Predictions of a model fitted to DFT for real and hypothetical materials

BaAgRhF6 in No. 149; ML-HSE; ε_∞: 2.39
CeGe7O16 in No. 2; ML-r²SCAN; ε_∞: 4.16
KBa3Ir2NbO12 in R3m; ML-HSE; ε_∞: 6.06
Li4TiSe4 in I-42m; ML-HSE; ε_∞: 4.41
CsRbEu6F20 in No. 225; ML-HSE; ε_∞: 2.35
Sn(C4H4N2)(SCN)2 in C2/m; ML-r²SCAN; ε_∞ (r2SCAN): 3.39
AlInC3N10 in Pna21; ML-r²SCAN; ε_∞ (r2SCAN): 3.15
barium tetrafluoroborate (Ba(BF4)2) in No. 12; ML-HSE; ε_∞: 1.97
Si2P2H7 in No. 14; ML-r²SCAN; ε_∞ (r2SCAN): 3.16
NaCaNbO4 in No. 95; ML-HSE; ε_∞: 3.22
Li7BiSe2 in No. 139; ML-r²SCAN; ε_∞ (r2SCAN): 6.19
PbNi2V2O8 in I41cd; ML-HSE; ε_∞: 4.68
Na2Ag2ThS4 in No. 12; ML-HSE; ε_∞: 5.16
YSb2P5Se3S12 in No. 2; ML-r2SCAN+rVV10 and HSE06; ε_∞: 6.39
Ag2InGaO4 in No. 82; ML-r²SCAN; ε_∞ (r2SCAN): 5.71
C15H15N3O5S in P2; ML-r²SCAN; ε_∞: 2.88
ZnGa4As4S in No. 8; ML-HSE; ε_∞: 9.4
C15H12N2O2S in P21; ML-HSE06, on the structure from r2SCAN+rVV10; ion-clamped dielectric constant from the HSE06 hybrid functional: 3.07
sodium calcium orthosilicate (Na2CaSiO4) in No. 198; ML-r²SCAN; ε_∞: 2.52
SbTaO4 in No. 61; ML-r2SCAN+U and HSE06; ε_∞: 4.93
Pa2Fe4O11 in P-1; ML-HSE; ε_∞: 5.27
VSi(BO3)2 in R-3; ML-r²SCAN; ε_∞: 3.49
cesium tetramolybdate (Cs2Mo4O13) in No. 2; ML-r²SCAN; ε_∞: 3.28
CoSi(BO3)2 in No. 148; ML-r2SCAN+U and HSE06; ε_∞: 3.23
CaMgBe16P12 in No. 2; ML-r²SCAN; ε_∞ (r2SCAN): 9.4
Na3RbNbO3F3 in No. 39; ML-r²SCAN; ε_∞ (r2SCAN): 2.55
MnBa2O4 in No. 227; ML-HSE; ε_∞: 4.06
C14H20N2O2 in No. 14; ML-r²SCAN; ε_∞ (r2SCAN): 2.76
InGa3SnSb2Te in No. 5; ML-r²SCAN; ε_∞ (r2SCAN): 16.3
Sr3Ge2Si2Te in P21/m; ML-r²SCAN; ε_∞ (r2SCAN): 8.3
Sr12Y2Co9As4O39 in No. 2; ML-r²SCAN; ε_∞ (r2SCAN): 6.92
Ba2CaTlAgAs2S9 in No. 2; ML-r2SCANh; ε_∞: 5.18